formula, space group, system, theory, energy to exchange two nearby atoms [eV]
Lu3NiAlS7, P6_3, "aluminum–nickel anti-site defect pair, charge: 0", ML-DFT-r2SCAN, 1.30
Cd2ZnSe3, Imm2, "Cd and Se on each other's sites, charge: 0", ML-r²SCAN+rVV10, 4.66